Properties predicted by machine learning for possibly hypothetical materials (not simulated directly).

Formula & Symmetry & Theory & Predicted E_gap [eV] \\
\hline
KVMnCl6 & C2/c, monoclinic & ML-HSE06 & 2.68 \\
Ca4Fe4Al2O12(O2) & C2 & ML-HSE06 & 1.17 \\
Zr15TeO32 & I-42m, tetragonal & ML-PBE0 & 4.84 \\
PVO4 & C2/m, monoclinic & ML-HSE06 & 2.90 \\
CoAl3Se6 & Ia-3, cubic & ML-HSE06 & 1.11 \\
N18H18O4 & P2_1/m, monoclinic & ML-HSE06 & 5.21 \\
CaCrF6 & R-3, rhombohedral & ML-HSE06 & 3.14 \\
TeSe2O6 & Pa-3, cubic & ML-GW (G₀W₀@r2SCAN) & 3.86 \\
NaSrHfNbO6 & F-43m, cubic & ML-HSE06 & 4.00 \\
Cs2RbTe3F15 & Pm & ML-HSE06 & 6.40 \\
C7H12O10SZn & Cc & ML-HSE06 & 4.54 \\
La6P5Se & C2/m & ML-HSE06 & 0.00 \\
NbTe3P2O14 & I-4m2, tetragonal & ML-HSE06 & 0.06 \\
La2NiGeF12 & P-1, triclinic & ML-DD-r2SCANH with spin-orbit coupling & 9.54 \\
Co(IO3)4 & P2_1, monoclinic & ML-HSE06 & 3.50 \\
Nb2Ti3S8Cl2 & R3m & ML-HSE06+D3 & 0.08 \\
Ge10H15Se3O4 & Pc, monoclinic & ML-HSE06 & 2.34 \\
TlVTeS5 & C2/m, monoclinic & ML-HSE06 & 1.27 \\
Mn19GeTe23Se2 & P-1 & ML-HSE06 & 0.00 \\
Ba3Nb2FeS6O3 & C2/m, monoclinic & ML-HSE06 & 1.66 \\
CeV5O14 & P-4, tetragonal & ML-HSE06 & 1.74 \\
GaZr5S8 & C2/m, monoclinic & ML-HSE06 & 0.00 \\
NaRaH3 & Imma, orthorhombic & ML-HSE06 & 3.43 \\
Ta2CuSi & Amm2, orthorhombic & ML-HSE06 & 0.00 \\
Ba3TaO4(PO4) & R3m, rhombohedral & ML-HSE06 & 5.77 \\
Sn3I4Br2 & P-3m1 & ML-HSE06 & 2.29 \\
CaZn2Te3F18 & C2/m, monoclinic & ML-HSE06 & 6.36 \\
RhTe2 & R3m, rhombohedral & ML-HSE06 & 0.00 \\
Te11IrPdC3 & Pmc2_1, orthorhombic & ML-HSE06 & 0.00 \\
Sc2MgGeC & P4/mmm, tetragonal & ML-HSE06 & 0.00 \\
CsLi2CdH5O5 & P2_1/m, monoclinic & ML-HSE06 & 5.00 \\
Na4Br3Cl & Pm-3m, cubic & ML-HSE06 & 5.68 \\